1. La5Y2Bi2Te [P1]: ML-r2SCAN+rVV10 cohesive energy with SOC 4.47 eV atom⁻¹
2. Sr2La2NbCoO9 [Fmm2]: ML-r2SCAN + spin-orbit coupling valence-band spin-splitting strength αv 0.0793 eV Å